Formula; Symmetry; Functional; Static dielectric constant ε_0
SrAgScTe3; P21/m; ML-DFT-r2SCAN; 17.7